Estimates, from a fitted model

# ML-estimated Debye temperature [kelvins]; ML-estimated enthalpy of formation [eV/atom]; ML-estimated compression modulus [GPa]; ML-estimated volume per atom [Å^3]; ML-estimated thermal conductivity k [W m⁻¹ K⁻¹]
Mg2O7Ru2: 589 -1.78 174 10.61 6.4
CoHgS2: 219 -0.42 59 19.06 2.13
Er3.97Tb0.03Ru2In0.98Ge4: 271 -0.79 104 19.77 3.85
NdP2Sb2Se4Tl: 176 -0.65 31.5 27.0 0.70
CCoCr2Ta3: 384 -0.33 255 13.25 3.74
EuGe4Mg4Mn3: 336 -0.41 64 18.84 2.23
Ba2Cu3O2P2: 285 -1.35 70 17.62 3.95
Sr2Mn3As2Te2: 217 -1.00 40.4 26.3 2.21
Co49P33Sm25: 411 -0.96 141 14.81 4.48
NaS3 (Imm2, #44): 237 -0.56 15.7 23.3 1.59
In2Pd: 224 -0.48 92 20.9 95
ScAgSe2: 216 -1.24 61 22.1 1.08
Cr2DySi4Sn6 (P6/mmm, #191): 334 -0.17 88 19.61 8.6
Zr0.39Nb0.61: 204 -0.05 130 20.0 15.9
F2Mn2OSr2Ti2 (I4/mmm, #139): 340 -2.17 79 16.15 2.65
NiSiTa: 412 -0.65 217 13.33 10.1